These calculated values have been blurred a little, so none is exact.

Next is Be migration by the vacancy mechanism in InP (F-43m, zinc-blende, on In's site, paired with a vacancy of In, charge -4) (remark: The guest and the vacancy have formal charges of one sign, so they may repel, and be kept together only by the definition), where approximate r2SCAN meta-GGA puts the migration barrier (in all three dimensions) at 2.37 eV.
For diffusion of interstitial Sb in fluorite-type CaF$_2$ (No. 225, q=-1) (remark: The lowest form's or the saddle's largest moves, in the smaller cell and then in HSE06, add up to over 0.8 Å, so HSE06's value is less sure), the migration barrier (in all three dimensions) expected from approximate r2SCAN meta-GGA is 0.7 eV.
Approximate r2SCAN meta-GGA puts the migration barrier (along [1 0 1]) for diffusion of interstitial Ti in monoclinic HfO$_2$ (No. 14, q=+2) (remark: If the spin changes on the way, to 2 unpaired electrons, the barrier in r2SCAN could be as low as 2.66 eV; If the spin changes on the way, to 2 unpaired electrons, the barrier in HSE06 could be as low as 2.61 eV) at about 3.4 eV.
The predicted migration barrier (in all three dimensions) for Sb migration by the interstitial mechanism in BN (F-43m, zinc-blende, charge +3) (remark: r2SCAN's barrier changed by -0.38 eV from the smaller supercell to the larger, so it may not be converged in the cell's size), using approximate r2SCAN meta-GGA, is 6.0 eV.
Going by approximate HSE06 hybrid DFT, the migration barrier (within the (0 0 1) plane) for O migration by the interstitial mechanism in SiC (P63mc, 4H, charge -2) should be 3.56 eV.
Density functional theory with approximate r2SCAN meta-GGA puts the migration barrier (within the (0 0 1) plane) for As migration by the interstitial mechanism in BN (P63/mmc, hexagonal, charge -1) at 0.3 eV.
For the migration barrier (along [0 1 0]) of Mo migration by the interstitial mechanism in GeO2 (P42/mnm, rutile, charge +5, unpaired electrons: 1) (remark: r2SCAN's barrier changed by +0.49 eV from the smaller supercell to the larger, so it may not be converged in the cell's size), approximate HSE06 hybrid DFT yields about 2.7 eV.
For Sc migration by the vacancy mechanism in GaP (F-43m, zinc-blende, on Ga's site, paired with a vacancy of Ga, charge -3), we find the approximate r2SCAN meta-GGA migration barrier (in all three dimensions) to be about 2.5 eV.
Note on diffusion of interstitial K in zinc-blende GaP (No. 216, q=+1): migration barrier (in all three dimensions) with approximate HSE06 hybrid DFT is 0.8 eV.
